Surrogate-model predictions

Calculations on Se on O's site next to Si on O's site in monoclinic HfO2 with estimated HSE06 (remark: shallow levels aren't counted) yield a transition level above valence band (+8/+6) of 0.6 eV. With surrogate HSE06, we obtain for the Si_O-Cu_i complex in monoclinic ZrO2 (P21/c) a binding energy in the neutral charge state of 2.79 eV. With ML-HSE06, we obtain for B on C's site next to interstitial F in 4H-SiC a binding energy (positive if they attract) (Fermi level at the valence band's top) of 2.4 eV. Calculations on the Hf_Ca-N_i complex in CaF2 (Fm-3m) with ML-HSE06 (remark: shallow levels aren't counted) yield a E(+3/+2) − E_VBM of 2.63 eV. Calculations on the Cl_Te-Y_Cd pair in zinc-blende CdTe with ML-predicted HSE06 yield a binding energy (positive if they attract) (between neutral defects) of 0.24 eV. Calculations on a single O vacancy and Ta occupying one Y site on neighbouring sites in cubic Y2O3 (Ia-3) with ML-HSE06 (remark: shallow levels aren't counted) yield a transition level below conduction band (+2/+1) of 1.32 eV. Calculations on the nearest-neighbour configuration of the W-on-Zr substitution and Sr at a site normally held by Hf in HfZrO4 (Pc) (an ordered alloy) with ML-estimated HSE06 (remark: shallow levels aren't counted) yield a ε(+2/0) referenced to the valence band edge of 0.89 eV. Calculations on the Ga interstitial, q = +3 in SiO2 (α-quartz) with surrogate r2SCAN yield a migration barrier of 0.2 eV. With surrogate HSE06, we obtain for fluorine on the oxygen site beside calcium at an aluminum site in alpha-Al2O3 (remark: shallow levels aren't counted) a thermodynamic charge transition level (+2/+1) from the valence band of 0.27 eV. With ML-estimated HSE06, we obtain for the 1NN complex of the Ga-on-O substitution with the Mg-on-Al substitution in rhombohedral LaAlO3 (R-3c) a binding energy for all-neutral constituents of 3.1 eV. Calculations on a complex of Ca substituting for B and a vacancy on the B sublattice at nearest-neighbour separation in zinc-blende BAs with ML-HSE06 yield a binding energy for E_F pinned at mid-gap of 1.16 eV. Calculations on substitutional Pd complexed with vanadium in an interstitial position in diamond cubic Si with ML-predicted HSE06 (remark: shallow levels aren't counted) yield a (0/1-) thermodynamic transition level above the valence band edge of 0.93 eV. With ML-HSE06, we obtain for Nb on Ti's site next to interstitial C in rutile (TiO2) (remark: shallow levels aren't counted) a ε(+1/0) − E_V of 2.88 eV. Calculations on the first-neighbour pair formed by a vacancy left by a missing Ga atom and Lu substituting for Ga in zinc-blende GaP (F-43m) with ML-predicted HSE06 yield a binding energy (positive if they attract) (Lu_Ga(0) + v_Ga(0) → Lu_Ga–v_Ga(0)) of 0.36 eV. Calculations on Mn on Si's site next to Zr on Si's site in β-Si3N4 with ML-estimated HSE06 (remark: shallow levels aren't counted) yield a thermodynamic -2/-3 level above the valence band of 5.37 eV. With estimated HSE06, we obtain for Hf in place of one Al atom paired with a Mn atom occupying an Al site in wurtzite AlN (remark: shallow levels aren't counted) a charge transition level (0/-1) below the conduction band minimum of 0.46 eV.